Learned estimates of DFT results for real and hypothetical materials (not simulated directly):

Crystal  Space group  Method  Predicted electronic band gap [eV]
Ca<sub>4</sub>ClHN<sub>2</sub>  R-3m, rhombohedral  ML-HSE06  3.30
FeLi<sub>4</sub>O<sub>12</sub>Te<sub>2</sub>Y  P1, triclinic  ML-HSE06  2.81
Na2ZnCoO4  P2/c  ML-HSE06  2.53
Mo<sub>3</sub>O<sub>10</sub>Pa  P6mm, hexagonal  ML-HSE06  1.19
SrCa3ZrAs4  P-43n  ML-HSE06  2.07
GeInMn  Cmcm, orthorhombic  ML-HSE06  0.00
AsCa<sub>2</sub>O<sub>10</sub>PV<sub>2</sub>  P31m, trigonal  ML-HSE06  3.04
CaAl2P2  P63/mmc  ML-GW (G0W0@r2SCAN)  1.14
BC<sub>14</sub>NSi<sub>16</sub>  Pmm2, orthorhombic  ML-HSE06  1.53
B<sub>2</sub>Na<sub>6</sub>O<sub>7</sub>  Pc, monoclinic  ML-HSE06  4.76
AuS<sub>4</sub>Si<sub>2</sub>  Fd-3m, cubic  ML-HSE06  0.00
CrRb<sub>2</sub>RhS<sub>4</sub>  Fddd, orthorhombic  ML-HSE06  0.37
Al<sub>2</sub>O<sub>6</sub>ScY  P-4n2, tetragonal  ML-DD-RSH-CAM with spin-orbit coupling  7.68
PaS<sub>6</sub>Sn<sub>2</sub>Tl<sub>3</sub>  C2/m, monoclinic  ML-HSE06  1.81
AlO<sub>10</sub>SrTaV<sub>2</sub>  C2/c, monoclinic  ML-HSE06  4.51
Al<sub>3</sub>Cs<sub>2</sub>F<sub>12</sub>Na  R-3m, rhombohedral  ML-HSE06  9.42
ordered GaSb<sub>0.1</sub>P<sub>0.9</sub>  Cccm, orthorhombic  ML-HSE06  1.26
lithium calcium silicate  I-42m, tetragonal  ML-DD-r2SCANH  9.36
F<sub>4</sub>FeNbO<sub>2</sub>  Pc, monoclinic  ML-HSE06  4.16
Br<sub>4</sub>Cs<sub>2</sub>O<sub>11</sub>  P2<sub>1</sub>/c, monoclinic  ML-HSE06  5.11
Al<sub>3</sub>BIn<sub>2</sub>Sb<sub>6</sub>Te<sub>6</sub>Zn<sub>6</sub>  C2, monoclinic  ML-HSE06  1.62
O<sub>3</sub>PoRb  Pm-3m, cubic  ML-HSE06  0.00
Ag<sub>4</sub>Br<sub>17</sub>ClPa<sub>2</sub>Pb<sub>3</sub>  P2/m, monoclinic  ML-HSE06  2.43
Y3ScGa2O9  Imm2  ML-PBE0  5.74